Rough figures, taken from calculations and perturbed at random

[approximate hybrid DFT (HSE06)] θ-Al2O3 (C2/m, monoclinic), defect pair of an O vacancy defect and substitutional F on the O site: E_CBM - E(+1/+3) = 4.07 eV
[approximate hybrid DFT (HSE06)] 4H-SiC, defect pair of interstitial C and substitutional Ga on the Si site: E_CBM - E(−1/0) = 1.44 eV